Estimates, from a fitted model

Example 2.3. cubic Zn₀.₆Mg₀.₄Ga₂O₄ (Fd3̄m) has an ML-estimated fundamental gap of 4.65 electronvolts.
# ML-estimated band-gap energy of RbLaSnSe4: 2.4 eV
In contrast, K(SeO)₂ has an ML-estimated band-gap energy of 4.7 eV.
The ML-estimated energy gap of WS₀.₆Se₁.₄ is 1.75 eV (room temperature).
The room-temperature ML-estimated E_g for BaSnN₂ is approximately 1.82 eV.
Among its properties, orthorhombic Cs₃PbBr₅ (P2₁2₁2₁) has an ML-estimated fundamental gap of 3.29 eV.
NaLu₁.₇₃P₀.₂₇O₄ — ML-estimated band-gap energy: 5.47 eV
Furthermore, Tl₂Ni₂(SeO₄)₃ exhibits an ML-estimated forbidden gap of 2.65 eV.